Estimates, from a fitted model

Columns: ML-estimated electron affinity EA [electronvolts]; ML-estimated Debye temperature [K]
Cs3P0.4Sb0.6 [Fm-3m, no. 225], 0.58 105
Ge0.3Si0.7C, 3.81 952
BaMg2N2, 0.84 447
KMgI3, 1.91 138
AlAs3I3N3Cl6 [P21/m], 3.75 142
CaCu2GeSe4, 3.81 239
Ca6Ga2GeS11, 2.92 323
Cs2Se, 0.47 114
SbTeBr, 4.32 148
CsNa2As [Fm-3m, no. 225], 1.40 173
In0.9Ga0.1P, 4.48 312
Sn2H13C4Br6N5, 3.33 178
Na15ErSn3As10, 2.58 241
AgRb1.2K0.8Sb, 1.55 143
In3SbAs2, 4.43 230
Zn1.6Sn0.4N2, 4.04 468